According to ML-r2SCAN+rVV10, the (10-17) surface plane of Pb4GeSe5 (space group R-3m, rhombohedral) has a surface energy σ of 0.39 J m⁻².
According to ML-r2SCAN+rVV10, the (100) surface plane of NaP4N7 (space group C2/c, monoclinic) has a surface energy σ of 1.46 J m⁻².